crystal; symmetry; theory; hole effective mass mh* [m_e]
RbNb13O33; C2; ML-r²SCAN; 8
ordered Ba1.5Sr0.5Na3PaTe6; C2/m; ML-r2SCAN+rVV10; 1.7
Li3DyPbO4; C2/m; ML-r²SCAN; 1.4
TlC3H2Se; P-1; ML-r²SCAN; 1.0
Sb6As8Te21; P31c; ML-r2SCAN+rVV10; 0.3
Ba9YAl7O21; P-1; ML-r²SCAN; 13
Cs2CeScO4; P2_1/c; ML-r2SCAN+rVV10; 34
InIrBr6; C2; ML-r2SCAN+rVV10; 1.9
Ra2AuRhO6; P3; ML-r²SCAN; 6
Ca6P2NBr3; C2/m; ML-r2SCAN+rVV10; 4
Sr2ZnAsP; Cmc2_1; ML-r²SCAN; 0.4
CaCu2SiSe4; I222; ML-r²SCAN; 0.4
C6H5CuOS; P2_12_12_1; ML-r2SCAN+rVV10; 4
Cs2FeF4; I4/mmm; ML-r2SCAN+U+rVV10; 35
FeSeF7; R3m; ML-r2SCAN+U; 5
TlSb3S5; P2_1/c; ML-r2SCAN+rVV10; 1.4